Machine-learning estimates for materials that may not exist (not first-principles results)

When the tetragonal PdPt₆Sb(101) surface in No. 123 is calculated with ML-r²SCAN, the adsorption energy E_ads of O at the r2SCAN level is 1.31 eV.
When the orthorhombic NpAl₅In₄GaSb₆(111) surface in No. 25 is calculated with an ML model of the study of adsorption in HSE06+D4 (starting from r²SCAN's structures), the HSE06-D4 adsorption energy of CO is -0.86 eV.